These calculated values have been blurred a little, so none is exact

The S_{O}-Sr_{Hf} complex in monoclinic HfO2 (P21/c) was studied in approximate HSE06 (remark: the host may rearrange around Sr_Hf(0)), where its pair binding energy (positive if bound) for neutral pair from neutral constituents equals 2.81 eV.
The Au_{Si}-O_{i} complex in Si was studied in approximate HSE06, where its pair binding energy (positive if bound) for n-type limit, E_F = E_c equals 0.29 eV.